* tetragonal CoGa₃ (space group P4₂/mnm), neutral Ga vacancy, gallium chemical potential at its upper limit: ML-r²SCAN formation energy 0.83 eV